# Machine-learning estimates for known or invented materials (not first-principles results)

the rhombohedral VTaTiC2 (10-17) surface (space group R-3m, rhombohedral) was studied in ML-DFT (r2SCAN), where its vacuum work function equals 4.07 eV.